Estimates, from a fitted model

For each compound: ML-estimated volume per atom [Å³]; ML-estimated formation enthalpy [eV/atom]
HLi<sub>3</sub>O<sub>8</sub>Se<sub>2</sub> is 12.41, -1.47
H<sub>4</sub>LiNaO<sub>7</sub>Ti<sub>2</sub> is 10.08, -2.16
AlGe<sub>3</sub>O is 17.76, -0.71
FeRhSb is 17.13, -0.29
F<sub>6</sub>TeZr is 16.93, -2.96
Mg<sub>2</sub>O<sub>3</sub>Te (Cmc2<sub>1</sub>, no. 36) is 13.30, -2.22
BrF<sub>6</sub>S<sub>7</sub>Ti is 20.1, -1.39
Cu<sub>3</sub>I<sub>2</sub>N<sub>15</sub> is 17.08, 0.58
strontium cadmium zirconium oxide (Sr<sub>3</sub>CdZrO<sub>6</sub>) is 14.97, -3.02
BrC<sub>6</sub>Li<sub>5</sub>N<sub>2</sub>O<sub>4</sub>Ti is 13.54, -1.18
As<sub>2</sub>F<sub>3</sub>H<sub>14</sub>O<sub>15</sub>Rh<sub>3</sub> is 9.08, -1.16
AuNTb (P6<sub>3</sub>mc, no. 186) is 17.23, -1.05
AsFH<sub>3</sub>KO<sub>4</sub> is 12.28, -1.57
AgTlGeS4 is 23.8, -0.33
K3Y4C9S3N15 is 16.99, -0.69
rubidium tantalum silver oxide (RbTa<sub>4</sub>Ag<sub>11</sub>O<sub>16</sub>) is 15.06, -1.48